Estimated by a model fitted to DFT

At the ML-r2SCAN+rVV10 level, cubic nickel monoaluminide (110) covered by body-centered cubic niobium(110) shows an ideal work of separation of 3.9 J/m².
According to ML-r2SCAN+rVV10, the scheelite-type calcium molybdate (001)/antimony(0001) interface (remark: this method failed a lab check: a work of adhesion's change between two substrates) has an ideal work of separation of 0.3 J/m².
According to ML-r2SCAN+rVV10, hexagonal Ta2GaC(0001) covered by titanium disilicide (021) [Cmcm] has an ideal work of separation of 4.2 J/m².
According to ML-r2SCAN+rVV10, Fm-3m NiSi2(111) on Pm-3m ScPd3(100) has an ideal work of separation of 3.4 J/m².
At the ML-r2SCAN+rVV10 level, orthorhombic Sr3As4(110) covered by P-Ti3AlC(100) (remark: this method failed a lab check: work of separation) shows an ideal work of separation of 2.4 J/m².
According to ML-r2SCAN+rVV10, Cmcm ZrGe2(021) on P42/mnm RuO2(110) has an ideal work of separation of 2.2 J/m².
At the ML-r2SCAN+rVV10 level, cubic KHgF3(110) covered by trirutile-type magnesium tantalate (100) shows an ideal work of separation of 1.3 J/m².
According to ML-r2SCAN+rVV10, C54 RuAl2(111) covered by orthorhombic Cu3AsS4(010) has an ideal work of separation of 2.2 J/m².
According to ML-r2SCAN+rVV10, hexagonal CaAgAs(10-10) covered by tetragonal molybdenum dioxide (100) (remark: this method failed a lab check: work of separation) has an ideal work of separation of 1.2 J/m².
At the ML-r2SCAN+rVV10 level, Fm-3m AgCl(100) on Fd-3m Co3O4(100) shows an ideal work of separation of 1.3 J/m².
At the ML-r2SCAN+rVV10 level, Fm-3m Co2MnSn(100) on P63/mmc Pt2Si3(10-10) shows an ideal work of separation of 3.6 J/m².
At the ML-r2SCAN+rVV10 level, Cmcm HfTe5(021) on P-6m2 TaN(11-20) shows an ideal work of separation of 1.8 J/m².
At the ML-r2SCAN+rVV10 level, R-3m B13C2(0001) on Fd-3m MgCu2(111) shows an ideal work of separation of 3.3 J/m².
According to ML-r2SCAN+rVV10, tetragonal Mn2Au(110) covered by cubic LaMg(100) has an ideal work of separation of 2.2 J/m².
At the ML-r2SCAN+rVV10 level, hexagonal molybdenum ditelluride (0001) covered by cubic niobium monoxide (110) (remark: this method failed a lab check: work of separation) shows an ideal work of separation of 0.6 J/m².
At the ML-r2SCAN+rVV10 level, antifluorite beryllium carbide (111) covered by cubic zirconia(111) shows an ideal work of separation of 0.7 J/m².